Machine-learning estimates, not calculations

- hexagonal Nb3Se4 (11-20) grown on rhombohedral RbHoO2 (0001): ML-r2SCAN+rVV10 (remark: this method failed a lab check: work of separation) interfacial work of separation 0.54 J m⁻²
- Cd(0001) on W5Si3(101) (W5Si3 structure): ML-r2SCAN+rVV10 (remark: this method has passed no lab check, and failed one on pairs that react) interfacial work of separation 2.18 J m⁻²
- cubic MgAu (111) grown on cubic LaNi2 (111): ML-r2SCAN+rVV10 interfacial work of separation 2.25 J m⁻²
- cubic Ti3AlC (111) grown on hexagonal Hf3Al3C5 (0001): ML-r2SCAN+rVV10 interfacial work of separation 3.32 J m⁻²
- rhombohedral nickel subsulfide (10-11) grown on tetragonal niobium phosphide (001): ML-r2SCAN+rVV10 interfacial work of separation 3.23 J m⁻²
- cubic lithium sulfide (110) grown on cubic strontium titanate (100): ML-r2SCAN+rVV10 interfacial work of separation 1.17 J m⁻²
- orthorhombic Hf3AlN (001) grown on hexagonal potassium arsenide (0001): ML-r2SCAN+rVV10 (remark: this method failed a lab check: work of separation) interfacial work of separation 1.24 J m⁻²
- Ti(0001) on NiSi2(111) (fluorite structure): ML-r2SCAN+rVV10 (remark: this method has passed no lab check, and failed one on pairs that react) interfacial work of separation 3.97 J m⁻²
- hexagonal titanium diboride (10-11) grown on cubic silver (110): ML-r2SCAN+rVV10 interfacial work of separation 2.16 J m⁻²
- P63/mcm Ti5Si3(10-10) on Cmcm HfSi2(010): ML-r2SCAN+rVV10 interfacial work of separation 4.4 J m⁻²
- Fm-3m Li2Te(110) on P21/c PrCuS2(001): ML-r2SCAN+rVV10 interfacial work of separation 0.54 J m⁻²
- titanium dioxide (101) (anatase structure)/potassium (110) interface: ML-r2SCAN+rVV10 (remark: this method failed a lab check: a work of adhesion's change between two substrates) interfacial work of separation 1.05 J m⁻²
- cubic copper (111) grown on tetragonal hafnium dihydride (112): ML-r2SCAN+rVV10 interfacial work of separation 2.61 J m⁻²
- zirconium monosilicide (210) (FeB type)/palladium (111) interface: ML-r2SCAN+rVV10 (remark: this method has passed no lab check, and failed one on pairs that react) interfacial work of separation 3.96 J m⁻²
- B-terminated scandium diboride (11−21) (aluminium diboride type)/thallium (0001) interface: ML-r2SCAN+rVV10 (remark: this method has passed no lab check, and failed one on pairs that react) interfacial work of separation 1.44 J m⁻²
- V-terminated SrVO3 (001) (cubic perovskite type)/hafnium (0001) interface: ML-r2SCAN+rVV10 (remark: this method has passed no lab check, and failed one on pairs that react) interfacial work of separation 3.56 J m⁻²
- monoclinic zinc pyrovanadate (021) grown on tetragonal InGaSb2 (100) [zincblende (110)]: ML-r2SCAN+rVV10 interfacial work of separation 0.7 J m⁻²
- P6322 Ni3N(10-11) on P-31m Ta2N(11-2-1): ML-r2SCAN+rVV10 interfacial work of separation 4.66 J m⁻²
- cubic Ti3InN (100) grown on cubic silver (110): ML-r2SCAN+rVV10 interfacial work of separation 2.24 J m⁻²
- orthorhombic Pd7Se4 (100) grown on cubic YbHg (100): ML-r2SCAN+rVV10 interfacial work of separation 3.29 J m⁻²
- rhombohedral trinickel diselenide (10-11) grown on tetragonal trinickel phosphide (110): ML-r2SCAN+rVV10 interfacial work of separation 1.71 J m⁻²
- hexagonal tantalum digermanide (0001) grown on hexagonal Y5Ge3 (0001): ML-r2SCAN+rVV10 interfacial work of separation 2.63 J m⁻²
- cubic tantalum carbide (100) grown on orthorhombic titanium monosilicide (210): ML-r2SCAN+rVV10 interfacial work of separation 1.84 J m⁻²
- cubic lithium telluride (111) grown on hexagonal CaIn2P2 (10-12): ML-r2SCAN+rVV10 interfacial work of separation 0.56 J m⁻²
- cubic yttrium phosphide (100) grown on cubic cesium hexachlorostannate (110): ML-r2SCAN+rVV10 (remark: this method failed a lab check: work of separation) interfacial work of separation 0.43 J m⁻²
- cubic LaNi2 (111) grown on hexagonal SrAg5 (0001): ML-r2SCAN+rVV10 interfacial work of separation 2.06 J m⁻²
- hexagonal SrAg5 (10-10) grown on cubic lead (110): ML-r2SCAN+rVV10 interfacial work of separation 1.34 J m⁻²
- Cu(111) on TiSi2(001) (C49 structure): ML-r2SCAN+rVV10 (remark: this method has passed no lab check, and failed one on pairs that react) interfacial work of separation 2.96 J m⁻²
- orthorhombic Li2PdO2 (001) grown on tetragonal selenium dioxide (100): ML-r2SCAN+rVV10 interfacial work of separation 0.63 J m⁻²
- hexagonal Pt2Si3 (10-10) grown on monoclinic Ni3Sn4 (001): ML-r2SCAN+rVV10 interfacial work of separation 1.97 J m⁻²
- cubic indium monotelluride (111) grown on orthorhombic BaPd (111): ML-r2SCAN+rVV10 interfacial work of separation 1.29 J m⁻²
- hexagonal thallium indium disulfide (0001) grown on cubic boron arsenide (111)A: ML-r2SCAN+rVV10 interfacial work of separation 0.32 J m⁻²